ML estimates for known or invented materials (not simulated directly)

formula  symmetry  functional  result
Sr4OF6  P42/nmc  ML-HSE06  estimated bandgap 5.63 eV
Ga₂AgNaO₄  P3̄m1  ML-r2SCAN+rVV10  electron effective mass m* 0.39 m_0
PdTiP  P6̄2m  ML-r²SCAN  intraband plasma frequency 1.95 eV
BaSr2SnO5  Immm  ML-r²SCAN  hole effective mass 2.32 m_0